Estimated by a model fitted to DFT

formula; symmetry; system; theory; remark; result
hafnon (hafnium silicate); -; molybdenum atom occupying a silicon lattice site complexed with a silicon-on-oxygen antisite defect; ML-HSE06; shallow levels aren't counted; ε(-/0) − Ev 4.57 eV
AlN (aluminum nitride); -; boron atom occupying an aluminum lattice site complexed with an oxygen interstitial; ML-HSE06; -; binding energy for neutral defects (energy cost of separating the pair) 0.98 eV
Al2O3 (alumina); R-3c; migration of the P_O–V_O pair, corundum, q=+1; estimated HSE06; -; migration barrier 2.8 eV
ZnTe; F-43m; P migration by the interstitial mechanism, zinc-blende, charge -1; ML-predicted r2SCAN; -; migration barrier 0.65 eV